Machine-learning estimates for materials that may not exist (not calculations).

ML-r²SCAN+rVV10 run on BaSrRhAs (barium strontium rhodium arsenide) (Amm2) finished: estimated band gap = 0.00 eV